Rough figures, taken from calculations and perturbed at random

crystal	symmetry	case	method	remark	result
monoclinic zirconium dioxide	-	Sr–Cl complex (SrZr–ClO)	approximate HSE06	Cl_O–Sr_Zr(+1) has rearranged away from the named sites; the host may rearrange around Cl_O–Sr_Zr(+1); the host may rearrange around Sr_Zr(0)	binding energy (positive if they attract) (Cl_O(+1) + Sr_Zr(0) → Cl_O–Sr_Zr(+1)) 0.91 eV
wurtzite AlN	P63mc	Ca on Al's site next to Sc on Al's site	approximate HSE06	-	binding energy (positive if they attract) (Ca_Al(-1) + Sc_Al(0) → Ca_Al–Sc_Al(-1)) -0.12 eV